ZnCrTiSe3S (P4/nmm) | ML-r²SCAN+rVV10 | ratio of bulk to shear moduli (K/G): 2.22
Sc3HfNi2 (P4/mmm) | ML-DFT-r2SCAN | ratio of bulk to shear moduli (K/G): 2.10
Ba3CaY2Sb2O12 (R3, No. 146) | ML-DFT-r2SCAN | ratio of bulk to shear moduli (K/G): 1.82
SbMnTeO6 (C2/c, No. 15) | ML-r²SCAN+U | ratio of bulk to shear moduli (K/G): 2.10
SrBi6O12 (P4/n, No. 85) | ML-DFT-r2SCAN | ratio of bulk to shear moduli (K/G): 2.94
Hf2W21B6 (Fm-3m) | ML-DFT-r2SCAN | ratio of bulk to shear moduli (K/G): 2.01
Sc6CSe5 (C2/m) | ML-DFT-r2SCAN | ratio of bulk to shear moduli (K/G): 1.54
YMo4B12 (Im-3, No. 204) | ML-DFT-r2SCAN | ratio of bulk to shear moduli (K/G): 1.41
C8H6N2O4 (C2221, No. 20) | ML-r²SCAN+rVV10 | ratio of bulk to shear moduli (K/G): 2.59
MnAu2Sn (Cmcm, No. 63) | ML-DFT-r2SCAN | ratio of bulk to shear moduli (K/G): 4.74
BiCu2InO4 (P-3m1) | ML-DFT-r2SCAN | ratio of bulk to shear moduli (K/G): 4.29
YTe3 (R-3m, No. 166) | ML-r²SCAN+rVV10 | ratio of bulk to shear moduli (K/G): 3.15
Sc4Co5Ga (P4/mmm, No. 123) | ML-DFT-r2SCAN | ratio of bulk to shear moduli (K/G): 1.55
Cu5GeS2 (I4/mmm, No. 139) | ML-r²SCAN+rVV10 | ratio of bulk to shear moduli (K/G): 2.36
Pd7Al2Sn (I4/mmm, No. 139) | ML-DFT-r2SCAN | ratio of bulk to shear moduli (K/G): 2.95
ScPtB4 (Pbam, No. 55) | ML-DFT-r2SCAN | ratio of bulk to shear moduli (K/G): 1.92